Machine-learning estimates, not calculations

W(110)/B-ended YB2(0001) (aluminium diboride structure) by ML-predicted r2SCAN+rVV10 (remark: this method has passed no lab check, and failed one on pairs that react) → interfacial cleavage energy 6.55 J/m²
Pnma LaYO3(100) on P4/nmm PbClF(001) by ML-predicted r2SCAN+rVV10 → work of separation (WoS) 0.65 J/m²
Im-3m Fe(100) on C2/m BaBiO3(010) by ML-predicted r2SCAN+rVV10 (remark: this method failed a lab check: work of separation) → work of separation (WoS) 2.47 J/m²
P42/mnm IrO2(100) on P-6m2 TaN(10-10) by ML-predicted r2SCAN+rVV10 → work of separation (WoS) 1.78 J/m²
Fm-3m NaI(100) on I4/mmm Cs2HgO2(001) by ML-predicted r2SCAN+rVV10 → work of separation (WoS) 0.21 J/m²
I4/mcm W2B(001) on Fm-3m PtSn2(111) by ML-predicted r2SCAN+rVV10 → work of separation (WoS) 2.73 J/m²
R-3c TeO3(01-12) on Pmc21 ScAlN2(010) [wurtzite (10-10)] by ML-predicted r2SCAN+rVV10 → work of separation (WoS) 3.33 J/m²
I41md NbAs(101) on Pnma PtSi(100) by ML-predicted r2SCAN+rVV10 → work of separation (WoS) 3.19 J/m²